Calculated results with some random noise added

AlAs (F-43m), interstitial gold diffusion, zinc-blende, singly negative by approximate r2SCAN => migration barrier (in all three dimensions) 0.82 eV
wurtzite GaN (P63mc), In on Ga's site next to Zn on Ga's site by approximate HSE06 => binding energy (positive if they attract) (In_Ga(0) + Zn_Ga(0) → In_Ga–Zn_Ga(0)) 0.04 eV